# Output of a DFT surrogate for possibly hypothetical materials (not simulated directly)

We ran ML-r²SCAN+U on CoV2O6 (C2/m) and found that its magnetic moment is 0.128 Bohr magnetons per atom.